# Surrogate-model predictions for real and hypothetical materials

[ML-r²SCAN+rVV10] Rb2Ag2CeSe4 (C2/m): m_e* = 29 mₑ
[ML-r²SCANh] Ag6GaAl5 (C2/m): E_f = 0.01 eV per atom
[ML-r²SCAN+rVV10 with HSE06 band edges] F-43m InP(110)/Fm-3m KBr(110): VBO (InP − KBr) = 2.38 eV
[ML-DFT-r2SCAN] Sr3MoO6 (Imm2): shear modulus G = 35.6 GPa
[ML-DFT-r2SCAN] CdSe (Pnnm): bulk modulus = 43.4 GPa
[ML-r²SCAN+rVV10] K2GeP2 (Ibam): E_f = -0.51 eV per atom
[ML-DFT-PBEsol] Fe3Ga3Ge2 (P-1): bulk modulus = 136 GPa
[ML-r²SCAN+rVV10] amorphous silicon boron titanium indium oxide (Si0.55B0.19Ti0.14In0.12O1.845) (remark: a learned potential made the glass): formation energy = -2.80 eV per atom
[ML-r²SCAN with HSE06 band edges] Ga2GeSe (I-42d), Sb_Ge center (remark: further charges may be stable): trap level E_t − E_v (0/-) = 1.43 eV
[ML-r²SCAN+rVV10] NaScGe2O6 pyroxene, (100) facet: E_vac − E_VBM = 6.84 eV
[ML-DFT-r2SCAN] LaZr4S8 (R-3m): shear modulus G = 36.2 GPa
[ML-r²SCAN+rVV10] Fm-3m VN(100)/F-43m ScNiSb(110) stack (remark: this method failed a lab check): work per unit area to separate the interface into two free surfaces = 1.56 J/m^2